Surrogate-model predictions

Formula  Symmetry  Case  Theory  Remark  Result
α-quartz SiO2  P3221  interstitial F next to interstitial O  estimated HSE06  -  pair binding energy for a Fermi level at mid-gap 0.91 eV
monoclinic ZrO2  -  complex of Ta at a Zr site and a Te atom occupying an O site  ML-predicted HSE06  -  binding energy for Ta_Zr(+1) + Te_O(+6) → Ta_Zr–Te_O(+7) -0.8 eV
hafnon, HfSiO4  -  C replacing a Hf atom paired with a Ti atom occupying a Si site  estimated HSE06  shallow levels aren't counted  ε(-2/-3) referenced to the valence band edge 5.28 eV
monoclinic HfO2  P21/c  nearest-neighbor pair of Ti in place of one Hf atom and Ag substituting for Hf  ML-estimated HSE06  shallow levels aren't counted  transition level above valence band (-3/-4) 4.57 eV
rhombohedral LaAlO3  -  Mn_i defect in the first coordination shell of Si on the Al sublattice  ML-HSE06  -  energy gain upon Si_Al(+1) + Mn_i(+1) → Si_Al–Mn_i(+2) 0.09 eV
orthorhombic Si2N2O  -  Mo on Si's site next to Se on N's site  ML-predicted HSE06  -  binding energy (attraction positive) for Mo_Si(-2) + Se_N(-1) → Mo_Si–Se_N(-3) 0.17 eV
β-Ga2O3  -  Fe interstitial beside N on the O site  ML-estimated HSE06  -  binding energy at E_F = mid-gap 0.96 eV
crystalline InGaZnO4, with Ga and Zn ordered in rows  -  Hf on Zn's site next to I on O's site  estimated HSE06  -  neutral-state association energy -0.77 eV
zinc-blende ZnTe  -  C replacing a Te atom next to a vacancy on the Zn site  ML-predicted HSE06  -  complex binding energy, C_Te(-2) + v_Zn(-2) → C_Te–v_Zn(-4) -1.74 eV
4H-SiC  -  Ge substituting for Si immediately neighbouring Zn occupying one Si site  surrogate HSE06  shallow levels aren't counted  0/-1 thermodynamic level (from VBM) 0.43 eV
Y3Al5O12  -  In_i, q = +3, garnet  ML-predicted r2SCAN  -  rate-limiting migration barrier 1.08 eV
wurtzite AlN  -  H atom at an interstitial site beside As on the Al site  ML-HSE06  -  binding energy at E_F = the valence band's top -1.14 eV